Within ML-DFT (r2SCAN), non-crystalline ZrO2-SiO2 (molar ratio 56:44) (remark: a learned potential made the glass) is found to have a static dielectric constant of 12.2. non-crystalline Al2O3-GeO2-Ga2O3 (molar ratio 37.8:42.5:19.7) was studied in ML-DFT (r2SCAN) (remark: a learned potential made the glass), where its static dielectric constant equals 9.2. non-crystalline B2O3-ZnO-GeO2-Ga2O3 (molar ratio 23.3:42.7:24:10) was studied in ML-DFT (r2SCAN) (remark: a learned potential made the glass), where its static dielectric constant equals 8.3. non-crystalline SnO2-SiO2-Ga2O3 (molar ratio 66.7:29.2:4.2) was studied in ML-DFT (r2SCAN) (remark: a learned potential made the glass), where its static dielectric constant equals 10.9. Within ML-DFT (r2SCAN), amorphous As35Ge17S48 (remark: a learned potential made the glass) is found to have a static dielectric constant of 9.1. non-crystalline Al2O3-Y2O3-ZrO2 (molar ratio 53.3:37.1:9.5) was studied in ML-DFT (r2SCAN) (remark: a learned potential made the glass), where its static dielectric constant equals 13.2. non-crystalline Si0.76B0.24O1.02N0.57 was studied in ML-DFT (r2SCAN) (remark: a learned potential made the glass), where its static dielectric constant equals 4.95. amorphous Hf47Zr44Ti9 oxide was studied in ML-DFT (r2SCAN) (remark: a learned potential made the glass), where its static dielectric constant equals 21.8. non-crystalline TiO2/SiO2-doped HfO2 (8 mol% TiO2 and 7 mol% SiO2) was studied in ML-DFT (r2SCAN) (remark: a learned potential made the glass), where its static dielectric constant equals 18.2. Within ML-DFT (r2SCAN), non-crystalline SnO2-HfO2 (molar ratio 61:39) (remark: a learned potential made the glass) is found to have a static dielectric constant of 16.0. amorphous In78Al11Ge11 oxide was studied in ML-DFT (r2SCAN) (remark: a learned potential made the glass), where its static dielectric constant equals 14.7. Within ML-DFT (r2SCAN), non-crystalline Zr0.37Bi0.37Sr0.26O0.76N0.53 (remark: a learned potential made the glass) is found to have a static dielectric constant of 22.1. Within ML-DFT (r2SCAN), non-crystalline Se88Ge12 (remark: a learned potential made the glass) is found to have a static dielectric constant of 7.9. amorphous Zr57Fe43 oxide was studied in ML-DFT (r2SCAN) (remark: a learned potential made the glass), where its static dielectric constant equals 21.0. Within ML-DFT (r2SCAN), non-crystalline In2O3-SiO2-Y2O3-Ga2O3 (molar ratio 24.6:41.3:18.3:15.9) (remark: a learned potential made the glass) is found to have a static dielectric constant of 12.3. Within ML-DFT (r2SCAN), non-crystalline Hf0.58La0.24Si0.18O1.39N0.33 (remark: a learned potential made the glass) is found to have a static dielectric constant of 19.2.